Surrogate-model predictions

- ZrB12(110) [Fm-3m]/SrBi2O4(100) [C2/m] stack: surrogate r2SCAN+rVV10 (remark: this method failed a lab check: work of separation) work of separation 1 J/m²
- CuSe2(101) [Pnnm]/TaRu(110) [P4/mmm] stack: surrogate r2SCAN+rVV10 work of separation 3.6 J/m²
- NiAl(110) [Pm-3m]/NbSe2(0001) [P63/mmc] stack: surrogate r2SCAN+rVV10 work of separation 1.1 J/m²
- MoSi2(001) [I4/mmm]/Bi2O2Te(101) [I4/mmm] stack: surrogate r2SCAN+rVV10 (remark: this method failed a lab check: work of separation) work of separation 1.1 J/m²
- FePt(101) [P4/mmm]/BaSnO3(110) [Pm-3m] stack: surrogate r2SCAN+rVV10 (remark: this method failed a lab check: work of separation) work of separation 1.7 J/m²
- ScAl3(110) [Pm-3m]/CsPbBr3(010) [Pnma] stack: surrogate r2SCAN+rVV10 (remark: this method failed a lab check: work of separation) work of separation 1.2 J/m²
- Co2MnGe(110) [Fm-3m]/PrPt2(100) [Fd-3m] stack: surrogate r2SCAN+rVV10 work of separation 3.2 J/m²
- Ti3InN(111) [Pm-3m]/YPt3(110) [Pm-3m] stack: surrogate r2SCAN+rVV10 work of separation 4.8 J/m²